Properties predicted by machine learning for real and hypothetical materials (not calculations).

interface of β-(InxGa1−x)2O3 (x = 0.125) with β-(AlxGa1−x)2O3 (x = 0.75) (substrate: β-Al1.25Ga0.75O3(001)) | an ML model of a dielectric-dependent hybrid + SOC (remark: this method failed a lab check) | valence band offset ΔEv (positive if lower in the second layer) 0.37 eV
interface of Ba0.5Sr0.5Zr0.25Sn0.75O3 with AgTaO3 (substrate: SrTiO3(001)) | an ML model of a dielectric-dependent hybrid + SOC (remark: this method failed a lab check) | valence band offset ΔEv (positive if lower in the second layer) -1.15 eV
β-Al1.25In0.5Ga0.25O3/β-Al0.5Ga1.5O3 on β-Al1.25In0.25Ga0.5O3(−201) | an ML model of a dielectric-dependent hybrid + SOC (remark: this method failed a lab check) | valence band offset ΔEv (positive if lower in the second layer) 0.17 eV
interface of La0.5Bi0.5Al0.25Sc0.75O3 with BiScO3 (substrate: KSbO3(001)) | an ML model of a dielectric-dependent hybrid + SOC (remark: this method failed a lab check) | valence band offset ΔEv (positive if lower in the second layer) -0.01 eV
interface of SrSnO3 with BaxCa1−xGeO3 (x = 0.5) (substrate: SrTiO3(001)) | an ML model of a dielectric-dependent hybrid + SOC (remark: this method failed a lab check) | valence band offset ΔEv (positive if lower in the second layer) -0.77 eV
CaSnO3/SrGeO3 on KTaO3(001) | an ML model of a dielectric-dependent hybrid + SOC (remark: this method failed a lab check) | valence band offset ΔEv (positive if lower in the second layer) -0.91 eV
interface of β-AlInxGa1−xO3 (x = 0.5) with β-(AlxGa1−x)2O3 (x = 0.375) (substrate: β-Al0.25Ga1.75O3(010)) | an ML model of a dielectric-dependent hybrid + SOC (remark: this method failed a lab check) | valence band offset ΔEv (positive if lower in the second layer) -0.05 eV
interface of β-Al1.25In0.25Ga0.5O3 with β-(AlxIn1−x)2O3 (x = 0.75) (substrate: β-Al1.25Ga0.75O3(010)) | an ML model of a dielectric-dependent hybrid + SOC (remark: this method failed a lab check) | valence band offset ΔEv (positive if lower in the second layer) 0.08 eV
K0.5Na0.5NbO3/BiScO3 on PrScO3(001) | an ML model of a dielectric-dependent hybrid + SOC (remark: this method failed a lab check) | valence band offset ΔEv (positive if lower in the second layer) -0.53 eV
interface of β-AlxIn1−xGaO3 (x = 0.5) with β-(AlxGa1−x)2O3 (x = 0.125) (substrate: β-Al0.75Ga1.25O3(001)) | an ML model of a dielectric-dependent hybrid + SOC (remark: this method failed a lab check) | valence band offset ΔEv (positive if lower in the second layer) 0.30 eV
PbTi0.25Ge0.75O3/KNbO3 on La0.5Bi0.5Ga0.75Sc0.25O3(001) | an ML model of a dielectric-dependent hybrid + SOC (remark: this method failed a lab check) | valence band offset ΔEv (positive if lower in the second layer) 0.87 eV
SrZr0.5Hf0.5O3/PbSnO3 on GdScO3(001) | an ML model of a dielectric-dependent hybrid + SOC (remark: this method failed a lab check) | valence band offset ΔEv (positive if lower in the second layer) -0.94 eV
interface of β-Al1.25In0.5Ga0.25O3 with β-Al1.25In0.25Ga0.5O3 (substrate: β-Al0.75Ga1.25O3(−201)) | an ML model of a dielectric-dependent hybrid + SOC (remark: this method failed a lab check) | valence band offset ΔEv (positive if lower in the second layer) 0.27 eV
β-Al1.25Ga0.75O3/β-Sc2O3 on β-Lu1.25Sc0.75O3(010) | an ML model of a dielectric-dependent hybrid + SOC (remark: this method failed a lab check) | valence band offset ΔEv (positive if lower in the second layer) -0.14 eV
interface of AgNbO3 with Sr0.5Pb0.5Sn0.75Ti0.25O3 (substrate: Sr0.5Ca0.5TiO3(001)) | an ML model of a dielectric-dependent hybrid + SOC (remark: this method failed a lab check) | valence band offset ΔEv (positive if lower in the second layer) 0.07 eV
PbHf0.25Sn0.75O3/BiGa0.75In0.25O3 on NaTa0.75Nb0.25O3(001) | an ML model of a dielectric-dependent hybrid + SOC (remark: this method failed a lab check) | valence band offset ΔEv (positive if lower in the second layer) -0.25 eV
β-AlGaO3/β-AlIn0.25Ga0.75O3 on β-Al0.25Ga1.75O3(−201) | an ML model of a dielectric-dependent hybrid + SOC (remark: this method failed a lab check) | valence band offset ΔEv (positive if lower in the second layer) -0.16 eV
interface of SrxPb1−xSnO3 (x = 0.5) with PbTiO3 (substrate: SrGeO3(001)) | an ML model of a dielectric-dependent hybrid + SOC (remark: this method failed a lab check) | valence band offset ΔEv (positive if lower in the second layer) -0.43 eV
interface of KNbO3 with KxAg1−xNbO3 (x = 0.5) (substrate: LaInO3(001)) | an ML model of a dielectric-dependent hybrid + SOC (remark: this method failed a lab check) | valence band offset ΔEv (positive if lower in the second layer) -0.11 eV
interface of KNbO3 with KxAg1−xTaO3 (x = 0.5) (substrate: Sr0.5Pb0.5Hf0.5Ti0.5O3(001)) | an ML model of a dielectric-dependent hybrid + SOC (remark: this method failed a lab check) | valence band offset ΔEv (positive if lower in the second layer) 0.00 eV
interface of KNbxSb1−xO3 (x = 0.5) with PbSnO3 (substrate: Ca0.5Pb0.5Sn0.5Ti0.5O3(001)) | an ML model of a dielectric-dependent hybrid + SOC (remark: this method failed a lab check) | valence band offset ΔEv (positive if lower in the second layer) -0.96 eV
interface of BaZrxTi1−xO3 (x = 0.75) with Sr0.5Pb0.5Sn0.5Ti0.5O3 (substrate: SrTiO3(001)) | an ML model of a dielectric-dependent hybrid + SOC (remark: this method failed a lab check) | valence band offset ΔEv (positive if lower in the second layer) -1.00 eV
interface of SrxPb1−xTiO3 (x = 0.5) with SrxPb1−xZrO3 (x = 0.5) (substrate: PrScO3(001)) | an ML model of a dielectric-dependent hybrid + SOC (remark: this method failed a lab check) | valence band offset ΔEv (positive if lower in the second layer) 0.01 eV
Sr0.5Pb0.5TiO3/SrHfO3 on PbHf0.5Sn0.5O3(001) | an ML model of a dielectric-dependent hybrid + SOC (remark: this method failed a lab check) | valence band offset ΔEv (positive if lower in the second layer) 1.39 eV
interface of SrTiO3 with CaSnO3 (substrate: LaAl0.75Ga0.25O3(001)) | an ML model of a dielectric-dependent hybrid + SOC (remark: this method failed a lab check) | valence band offset ΔEv (positive if lower in the second layer) 1.02 eV
interface of SrZrxHf1−xO3 (x = 0.75) with BaZrO3 (substrate: LaAl0.5Y0.5O3(001)) | an ML model of a dielectric-dependent hybrid + SOC (remark: this method failed a lab check) | valence band offset ΔEv (positive if lower in the second layer) -0.10 eV
interface of NaSbO3 with SrZrxTi1−xO3 (x = 0.25) (substrate: BiScO3(001)) | an ML model of a dielectric-dependent hybrid + SOC (remark: this method failed a lab check) | valence band offset ΔEv (positive if lower in the second layer) -0.58 eV
interface of LaAlxY1−xO3 (x = 0.25) with LaScO3 (substrate: PbSnO3(001)) | an ML model of a dielectric-dependent hybrid + SOC (remark: this method failed a lab check) | valence band offset ΔEv (positive if lower in the second layer) -0.02 eV
β-Ga2O3/β-Al0.25In0.5Ga1.25O3 on β-Al0.75Ga1.25O3(−201) | an ML model of a dielectric-dependent hybrid + SOC (remark: this method failed a lab check) | valence band offset ΔEv (positive if lower in the second layer) -0.43 eV
β-Al0.5In0.25Ga1.25O3/β-AlIn0.25Ga0.75O3 on β-Al0.75Ga1.25O3(−201) | an ML model of a dielectric-dependent hybrid + SOC (remark: this method failed a lab check) | valence band offset ΔEv (positive if lower in the second layer) 0.21 eV
interface of β-Al1.25In0.25Ga0.5O3 with β-(AlxGa1−x)2O3 (x = 0.25) (substrate: β-In0.25Ga1.75O3(010)) | an ML model of a dielectric-dependent hybrid + SOC (remark: this method failed a lab check) | valence band offset ΔEv (positive if lower in the second layer) -0.23 eV
LaAl0.5Sc0.5O3/CaSnO3 on Ba0.5Pb0.5TiO3(001) | an ML model of a dielectric-dependent hybrid + SOC (remark: this method failed a lab check) | valence band offset ΔEv (positive if lower in the second layer) 0.77 eV